ML-DFT-r2SCAN predicts that amorphous Al69As21La10 oxynitride with 11% N (remark: a learned potential made the glass) has a formation energy E_f of -2.77 eV atom⁻¹.